Q: What does ML-r2SCAN+rVV10 give for the ML PtSe₂/TiN(100) interface?
A: The unrelaxed work of adhesion is 1.02 J m⁻².